rhombohedral KTh2Ga2Sn2N2 (R-3m) / ML-r²SCAN / compression modulus 45.0 GPa
monoclinic Cs2Hg3SiTe6 (Pc), (010) surface / an ML model of the study of adsorption in HSE06+D4 (starting from r2SCAN+rVV10's structures) / CO adsorption energy (HSE06+D4) -0.20 eV